ML-BEEF-vdW, on RPBE's structures predicts that the (10-12) facet of HfTi<sub>2</sub> [#194] has an adsorption energy of N by BEEF-vdW of -3.29 eV. ML-r2SCAN gives NaSr$_4$VAsO$_{10}$ [#9] a shear modulus of 39.4 GPa. ML-r²SCAN+rVV10 predicts that amorphous silicon calcium oxynitride (Ca/(Si+Ca) = 0.35, N/(N+O) = 0.29) (remark: a learned potential made the glass) has a Young's modulus of 97 GPa. an ML model of a learned potential gives amorphous Al51Si38Y11 oxide a density of 2.88 g/cm³. ML-r²SCAN+rVV10 gives a neutral missing P atom (v<sub>P</sub>) in AsGa<sub>2</sub>P [#46] (phosphorus chemical potential at its upper limit) a formation energy of 3.86 eV. ML-r2SCAN gives BaMgMo<sub>2</sub>O<sub>8</sub> [#164] a hole mass of 2.85 m_e. ML-r²SCAN+U predicts that Ni<sub>5</sub>O<sub>8</sub> [#12] has a predicted band gap of 0.87 eV. an ML model of a dielectric-dependent hybrid with spin–orbit coupling predicts that the interface of Sr<sub>0.5</sub>Pb<sub>0.5</sub>TiO<sub>3</sub> with KTa<sub>0.5</sub>Nb<sub>0.5</sub>O<sub>3</sub>, coherently strained to (001)-oriented KSbO<sub>3</sub> (remark: this method failed a lab check) has an electron barrier from the first layer into the second of -0.36 eV. ML-r2SCAN gives Ta10Hf4P15 [C2/m] a formation energy of -0.96 eV per atom. ML-HSE06 gives Br<sub>4</sub>Ca<sub>4</sub>Si [#12] a predicted band gap of 1.15 eV. ML-r²SCAN+rVV10 with HSE06 band edges predicts that the Zr-ended CaZrO<sub>3</sub>(010)/Rh(111) interface has an electron barrier of 2.71 eV. ML-r²SCAN with HSE06 band edges predicts that a MgAg contact on GaP(001) (remark: this method failed a lab check) has an electron barrier of 1.13 eV. an ML model of a dielectric-dependent hybrid with spin–orbit coupling gives the interface of β-Ga<sub>2</sub>O<sub>3</sub> with β-Al<sub>0.25</sub>Ga<sub>1.75</sub>O<sub>3</sub>, coherently strained to (010)-oriented β-Al<sub>0.5</sub>In<sub>0.5</sub>GaO<sub>3</sub> (remark: this method failed a lab check) an electron barrier from the first layer into the second of 0.22 eV. ML-HSE06 predicts that interstitial Na in Cs5Na3W4O16 [P1] (remark: further charges may be stable) has a transition level above valence band (+1/0) of 5.17 eV. ML-HSE06 with spin–orbit coupling gives the interface of Al<sub>0.5625</sub>Ga<sub>0.4375</sub>As<sub>0.0625</sub>Sb<sub>0.9375</sub> with In<sub>0.625</sub>Ga<sub>0.375</sub>Sb, coherently strained to (001)-oriented InAs (remark: this method failed a lab check) a hole barrier from the first layer into the second of -0.48 eV. ML-r²SCAN+rVV10 with HSE06 band edges predicts that tetragonal CaHI(001) on a cubic GaN(110) substrate has a valence offset (film less substrate) of -0.55 eV.